Ba3As2O8(0001) (R-3m) with a NiSi2(111) (Fm-3m) overlayer by ML-r2SCAN+rVV10 with HSE06 band edges (remark: this method failed a lab check) → electron barrier 3.50 eV
CdS(11-20) (P6_3mc) with a PtIn2(111) (Fm-3m) overlayer by ML-r2SCAN+rVV10 with HSE06 band edges (remark: this method failed a lab check) → electron barrier 0.43 eV
Pm-3m Ti3AlC(100) on P42/mnm GeO2(110) by ML-r2SCAN+rVV10 with HSE06 band edges (remark: this method failed a lab check) → electron barrier 0.15 eV
Ca4P2O(001) (I4/mmm) with a CoPt(101) (P4/mmm) overlayer by ML-r2SCAN+rVV10 with HSE06 band edges (remark: this method failed a lab check) → electron barrier 0.45 eV
P63/mmc C(0001) on P-3m1 BaMg2Sb2(0001) by ML-r2SCAN+rVV10 with HSE06 band edges (remark: this method failed a lab check) → electron barrier 1.19 eV
P6/mmm AlB2(0001) on P63mc GaN(11-20) by ML-r2SCAN+rVV10 with HSE06 band edges (remark: this method failed a lab check) → electron barrier 0.67 eV
ZnSiN2(010) (Pna2_1) with an Al(111) (Fm-3m) overlayer by ML-r2SCAN+rVV10 with HSE06 band edges (remark: this method failed a lab check) → electron barrier 1.95 eV
ZrO2(001) (P4_2/nmc) with a Cu2SnTe3(010) (Imm2) overlayer, lattice match 2 by ML-r2SCAN+rVV10 with HSE06 band edges (remark: this method failed a lab check) → electron barrier 1.40 eV
Fm-3m TaN(100) on P63mc BeO(11-20) by ML-r2SCAN+rVV10 with HSE06 band edges (remark: this method failed a lab check) → electron barrier 4.52 eV
KBr(100) (Fm-3m) with a Co2MnSi(110) (Fm-3m) overlayer by ML-r2SCAN+rVV10 with HSE06 band edges (remark: this method failed a lab check) → electron barrier 2.17 eV
Sr3P2O8(0001) (R-3m) with a Pt(111) (Fm-3m) overlayer by ML-r2SCAN+rVV10 with HSE06 band edges (remark: this method failed a lab check) → electron barrier 5.50 eV
SiC(100) (F-43m) with an Ir3Si4(100) (Pnma) overlayer by ML-r2SCAN+rVV10 with HSE06 band edges (remark: this method failed a lab check) → electron barrier 0.66 eV
InAs(110) (F-43m) with a Ni2Si(001) (Pnma) overlayer by ML-r2SCAN+rVV10 with HSE06 band edges (remark: this method failed a lab check) → electron barrier -0.39 eV
I4/m Ti5Se4(110) on Pnma SrZnO2(101), fit 2 by ML-r2SCAN+rVV10 with HSE06 band edges (remark: this method failed a lab check) → electron barrier 0.77 eV
BaB2O4(11-20) (R3c) with a TaNi3(001) (Pmmn) overlayer by ML-r2SCAN+rVV10 with HSE06 band edges (remark: this method failed a lab check) → electron barrier 2.28 eV
LuVO4(100) (I4_1/amd) with an Au(110) (Fm-3m) overlayer by ML-r2SCAN+rVV10 with HSE06 band edges (remark: this method failed a lab check) → electron barrier 0.62 eV
P4/mmm CoPt(001) on P-3m1 CaCd2Sb2(0001) by ML-r2SCAN+rVV10 with HSE06 band edges (remark: this method failed a lab check) → electron barrier 0.28 eV
P63/mmc Re(0001) on F-43m AlSb(100) by ML-r2SCAN+rVV10 with HSE06 band edges (remark: this method failed a lab check) → electron barrier 1.16 eV
SrSi6N8(100) (Imm2) with a La(0001) (P6_3/mmc) overlayer by ML-r2SCAN+rVV10 with HSE06 band edges (remark: this method failed a lab check) → electron barrier 1.54 eV
MgSc2S4(110) (Fd-3m) with a TiTc(110) (Pm-3m) overlayer by ML-r2SCAN+rVV10 with HSE06 band edges (remark: this method failed a lab check) → electron barrier 0.23 eV
GaSb(100) (F-43m) with a Ti3AlN(100) (Pm-3m) overlayer by ML-r2SCAN+rVV10 with HSE06 band edges (remark: this method failed a lab check) → electron barrier 0.52 eV
LaScO3(111) (Pnma) with a Zr3Si(110) (P4_2/n) overlayer by ML-r2SCAN+rVV10 with HSE06 band edges (remark: this method failed a lab check) → electron barrier 1.60 eV
Cmcm ZrSi2(021) on I4/mmm K2MgH4(001) by ML-r2SCAN+rVV10 with HSE06 band edges (remark: this method failed a lab check) → electron barrier 3.13 eV
GaS(0001) (P6_3/mmc) with a HfTe2(0001) (P-3m1) overlayer by ML-r2SCAN+rVV10 with HSE06 band edges (remark: this method failed a lab check) → electron barrier 1.07 eV
CaSe(100) (Fm-3m) with a NdSe(100) (Fm-3m) overlayer by ML-r2SCAN+rVV10 with HSE06 band edges (remark: this method failed a lab check; 4f levels left out) → electron barrier 0.31 eV
LaSeF(0001) (P6_3/mmc) with a Mo3Si(111) (Pm-3n) overlayer by ML-r2SCAN+rVV10 with HSE06 band edges (remark: this method failed a lab check) → electron barrier 0.04 eV
BaO2H2(001) (P2_1/c) with a TaC(100) (Fm-3m) overlayer by ML-r2SCAN+rVV10 with HSE06 band edges (remark: this method failed a lab check) → electron barrier 2.16 eV
PbTiO3(100) (P4mm) with an YIr2(111) (Fd-3m) overlayer by ML-r2SCAN+rVV10 with HSE06 band edges (remark: this method failed a lab check) → electron barrier 0.29 eV
P-6m2 TaN(11-20) on R-3 BaSnF6(01-12) by ML-r2SCAN+rVV10 with HSE06 band edges (remark: this method failed a lab check) → electron barrier 0.82 eV
MgAl2Se4(0001) (R-3m) with a Ga(001) (Cmce) overlayer by ML-r2SCAN+rVV10 with HSE06 band edges (remark: this method failed a lab check) → electron barrier 0.52 eV
LiNbO2(0001) (P6_3/mmc) with a Ti6O(10-10) (P-31c) overlayer by ML-r2SCAN+rVV10 with HSE06 band edges (remark: this method failed a lab check) → electron barrier 1.04 eV
CaMg2N2(10-11) (P-3m1) with a TiC(100) (Fm-3m) overlayer, lattice match 3 by ML-r2SCAN+rVV10 with HSE06 band edges (remark: this method failed a lab check) → electron barrier 2.13 eV